Compound	Symmetry	Case	Theory	Remark	Result
CsY3F10	Fm-3m	(100) surface, from the bulk band edges	ML-r2SCAN	-	VBM depth below vacuum 8.07 eV
La$_{5}$Pd$_{3}$	I4/mcm	-	ML-r2SCAN	-	E$_{f}$ -0.62 eV per atom
(Al$_{2}$O$_{3}$)$_{0.382}$(SiO$_{2}$)$_{0.529}$(Ta$_{2}$O$_{5}$)$_{0.088}$ glass	-	-	ML-r2SCAN	a learned potential made the glass	dielectric constant κ (static) 6.95
TaC(100)/1L-MoTe$_{2}$ junction	-	-	ML-r2SCAN+rVV10 with HSE06 band edges	this method failed a lab check	n-type Schottky barrier 0.27 eV
Cu4PdS4	C2/m	-	ML-HSE06	-	predicted E$_{g}$ 0.00 eV
(10$\bar{1}$1) Y$_{6}$MnGe$_{2}$S$_{14}$ surface	P3	from the bulk band edges	ML-HSE06	-	VBM depth below vacuum 6.04 eV
Hf$_{3}$Ta$_{8}$Al$_{2}$Fe$_{2}$Ir$_{10}$	Cmmm	-	ML-r2SCAN	-	predicted E$_{g}$ 0.00 eV
BaMgO$_{2}$	Cmcm	-	ML-r2SCAN+U	-	average linear thermal expansivity at T = 300 K 12.0 10⁻⁶/K
TbInSiO5	Imma	(101) surface, from the bulk band edges	ML-r2SCAN	4f levels left out	VBM depth below vacuum 6.53 eV
Ge$_{3}$As$_{12}$Se$_{85}$ glass (at.%)	-	-	ML-r2SCAN	a learned potential made the glass	dielectric constant κ (static) 8.8
(10$\bar{1}$1) SrPtF$_{6}$ surface	R$\bar{3}$	from the bulk band edges	ML-r2SCAN	-	VBM depth below vacuum 7.85 eV
AcTa$_{3}$BiSb$_{3}$O$_{18}$	Cmcm	-	ML-r2SCAN	-	isotopically pure average lattice thermal conductivity at 300 K (r2SCAN, BTE) 3.4 W/mK
gallium sesquisulfide (Ga$_{2}$S$_{3}$)	P6$_{1}$	O incorporated on the Ga sublattice (O$_\text{Ga}$)	ML-HSE06	further charges may be stable	(-/0) thermodynamic transition level above the valence band edge 1.05 eV
P4/mmm CuAu(101) on Fm-3m Xe(100)	-	-	ML-r2SCAN+rVV10	this method failed a lab check	work per unit area to separate the interface into two free surfaces 0.23 J/m2
Ge(100) [Fd$\bar{3}$m]/Y$_{3}$Al$_{5}$O$_{12}$(110) [Ia$\bar{3}$d]	-	-	ML-r2SCAN+rVV10 with HSE06 band edges	-	valence band offset ΔE$_{v}$ (positive if lower in Y$_{3}$Al$_{5}$O$_{12}$) 4.06 eV
Ru$_{2}$Si/Ge(100) stack	-	-	ML-r2SCAN with HSE06 band edges	this method failed a lab check	n-type Schottky barrier 0.62 eV
Ca$_{5}$TiMg$_{6}$	Immm	-	ML-r2SCAN	-	bare plasma frequency ω$_{pl}$ 2.97 eV
Mg(OH)$_{2}$·H$_{2}$O	P2$_{1}$/m	-	ML-HSE06	-	predicted E$_{g}$ 6.41 eV
Gd$_{3}$ScTlW$_{2}$O$_{11}$	P$\bar{1}$	O diffusion via vacancies, ion charge: -2, path: the easiest	ML-r2SCAN on a learned potential's paths	-	barrier height for migration 0.92 eV
Hf$_{2}$In$_{8}$S$_{11}$	P$\bar{1}$	-	ML-r2SCAN and r2SCAN+rVV10	-	ε$_{∞}$ 9.5
Nb$_{10}$As$_{21}$Te$_{4}$Se$_{65}$ glass (at.%)	-	-	ML-r2SCAN with HSE06's shift	a learned potential made the glass; this method failed a lab check	predicted Tauc gap 1.35 eV
junction between Si$_{0.21875}$Ge$_{0.78125}$ and Si$_{0.5}$Ge$_{0.5}$, strained to Si$_{0.625}$Ge$_{0.375}$ (001)	-	-	ML-HSE06 + spin-orbit coupling	this method failed a lab check	valence band offset ΔE$_{v}$ (positive if lower in Si$_{0.5}$Ge$_{0.5}$) 0.31 eV
Cu$_{6}$Sn$_{2}$PdSe$_{3}$O$_{16}$	Cc	-	ML-r2SCAN+U+rVV10	-	m$_{e}$* 4.3 mₑ
(111) At$_{5}$Ta$_{2}$S$_{4}$Br$_{9}$ surface	Immm	-	ML-r2SCAN+rVV10	-	surface energy 0.16 J/m2
Ta$_{2}$MgPt$_{6}$	Fd$\bar{3}$m	-	ML-r2SCAN	-	predicted E$_{g}$ 0.00 eV
diantimony tetroxide (SbO$_{2}$)	Pmmn	-	ML-HSE06	-	predicted E$_{g}$ 3.37 eV
MgO(100) [Fm$\bar{3}$m]/InN(0001)A [P6$_{3}$mc]	-	-	ML-r2SCAN+rVV10 with HSE06 band edges	-	valence band offset ΔE$_{v}$ (positive if lower in InN) -1.74 eV
Ga$_{71}$Mg$_{6}$S$_{23}$ glass (at.%)	-	-	ML-r2SCAN	a learned potential made the glass	dielectric constant κ (static) 18.8
Ag$_{2}$OsCl$_{4}$F$_{2}$	C2/m	-	ML-r2SCAN	-	ε$_{∞}$ (r2SCAN) 4.14
(010) Gd$_{2}$S$_{3}$O$_{12}$ surface	C2/c	-	ML-r2SCAN+U+rVV10	-	VBM depth below vacuum 8.05 eV
CoF$_{2}$(100) [P4$_{2}$/mnm] covered by Mo$_{3}$B$_{2}$(110) [P4/mbm]	-	-	ML-r2SCAN+rVV10	this method failed a lab check	work per unit area to separate the interface into two free surfaces 1.73 J/m2
HC	P4$_{2}$/nmc	-	ML-r2SCAN+rVV10	-	G 13.6 GPa